Estimated by a model fitted to DFT

Within surrogate HSE06, the first-neighbour pair formed by Nb at a site normally held by Ce and one Cu atom in place of a host Ce atom in ceria (CeO2) in Fm-3m is found to have an energy gain upon Cu_Ce(+1) + Nb_Ce(+1) → Cu_Ce–Nb_Ce(+2) of 0.55 eV.
Within ML-HSE06, the N_O-Zn_Si pair in α-quartz SiO2 is found to have a complex binding energy, N_O(+1) + Zn_Si(0) → N_O–Zn_Si(+1) of 3.31 eV.
Ge on the Si sublattice paired with I occupying one Si site at nearest-neighbour distance in 3C-SiC was studied in ML-predicted HSE06, where its complex binding energy with E_F at the valence band's top equals -0.09 eV.
Within ML-estimated HSE06, the first-neighbour pair formed by the Hf-on-Ga substitution and a vacancy on the Ga sublattice in CuAu-I ordered InGaAs2 in P-4m2 (an ordered alloy) is found to have a binding energy for Hf_Ga(+1) + v_Ga(-2) → Hf_Ga–v_Ga(-1) of 0.76 eV.
A complex of Mo substituting for Ga and the Zr_Ga substitutional defect at nearest-neighbour separation in monoclinic Ga2O3 was studied in surrogate HSE06, where its neutral-state association energy equals 0.08 eV.
Ge at a site normally held by Zr and one Fe atom in place of a host Zr atom on neighbouring sites in ZrSiO4 in I41/amd was studied in ML-estimated HSE06, where its energy gain upon Fe_Zr(+1) + Ge_Zr(0) → Fe_Zr–Ge_Zr(+1) equals 0.04 eV.
S on O's site next to interstitial N in α-quartz GeO2 was studied in surrogate HSE06, where its binding energy with pair and constituents neutral equals 0.85 eV.
Ga occupying one In site adjacent to a vacancy left by a missing O atom in bixbyite In2O3 in Ia-3 was studied in ML-predicted HSE06, where its binding energy (positive if they attract) (Ga_In(0) + v_O(+2) → Ga_In–v_O(+2)) equals 0.49 eV.